# A fitted model's guesses

When rhombohedral IrMg3Pb2(PO4)6 (R3) is calculated with ML-r2SCAN+U shifted to the HSE06 gap, the optical birefringence (λ → ∞) is 0.079.
When monoclinic C5H5ClO3SZn (P21/c) is calculated with ML-r2SCAN+rVV10 shifted to the HSE06 gap, the optical birefringence (λ → ∞) is 0.185.